Provenance: each value below was estimated by a machine-learned model emulating the named method, and none was calculated or measured. Some random noise has been added.

For a vacancy with one P on neighbouring lattice sites in Si-I with lithium at an interstitial site attached (remark: all defects neutral), the incremental interstitial binding energy at the ML-predicted hybrid DFT (HSE06) level of theory is 2.2 eV.
ML-predicted DFT (r2SCAN) puts the bulk-to-interface transfer energy (dopant energy at the best interface site minus that in the semiconductor) for tin on the Si sublattice at the interface between NiGe and Si(100) (remark: an idealized interface) at -1.1 eV.
For one boron atom in an interstitial position held at the vacancy-centred BeV cluster in diamond cubic silicon (#227) (remark: all defects neutral), the stepwise interstitial binding energy at the ML-predicted hybrid DFT (HSE06) level of theory is 6.1 eV.
For a system consisting of aluminum occupying one Si site in the interfacial region of Pt₂Si/Si(111) (remark: an idealized interface), the ML-predicted DFT (r2SCAN) dopant segregation energy (best interface site relative to the semiconductor interior, negative if the interface is preferred) is about -1.02 eV.
We report the ML-predicted hybrid DFT (HSE06) binding energy (neutral pair from neutral constituents, energy released on pairing) for a substitutional Pt impurity at the Ga site neighboring a substitutional Br impurity at the As site in cubic gallium monoarsenide as 0.9 eV.
In ML-predicted DFT (r2SCAN), the dopant segregation energy (best interface site relative to the semiconductor interior, negative if the interface is preferred) associated with zinc on the Si sublattice at the plane of contact between a-Y₀.₈Al₀.₂O₁.₅ and Si(100) (remark: an idealized interface; a learned potential made the glass) is 0.1 eV.
In the case of the complex formed when a single titanium interstitial joins a cluster of two Bi substituted next to a vacancy in diamond-cubic Ge (Fd-3m), the incremental binding energy (separate cluster and interstitial minus the combined complex, all neutral) from ML-predicted hybrid DFT (HSE06) is 2.3 eV.
According to ML-predicted DFT (r2SCAN), the minimum segregation energy (interface minus semiconductor interior, at the most favourable site) for interstitial hydrogen at the boundary between Si(100) and a film of a-TaYO₄ (remark: an idealized interface; a learned potential made the glass) equals -0.8 eV.
For a Zr–Ca defect pair (Zrᵢ–Ca_Zr) in zircon-type ZrSiO₄, ML-predicted hybrid DFT (HSE06) gives the binding energy (positive if they attract) (between neutral defects) as 7.9 eV.
We report the ML-predicted hybrid DFT (HSE06) pair binding energy (neutral defects, energy cost of separating the pair) for Cr on Sn's site next to interstitial Ti in alpha-SnO (P4/nmm) as 0.8 eV.
Note that the ML-predicted hybrid DFT (HSE06) binding energy (neutral pair from neutral constituents, energy released on pairing) for a Mn atom occupying a Ga lattice site adjacent to a Ga vacancy in gallium antimonide-I is 1.0 eV.
Turning to a cluster of one B substituted next to a vacancy in silicon-I with an interstitial nickel atom attached (remark: all defects neutral), the ML-predicted hybrid DFT (HSE06) binding energy of the added interstitial amounts to about 3.3 eV.
The relaxed work of separation obtained with ML-predicted r2SCAN+rVV10 for the Pd(111)/In₂O₃(112̄0) (corundum type) boundary decorated with an amount of magnesium equivalent to 0.36 ML (remark: this method failed a lab check: a work of adhesion's change between two substrates) is about 2.0 J m⁻².
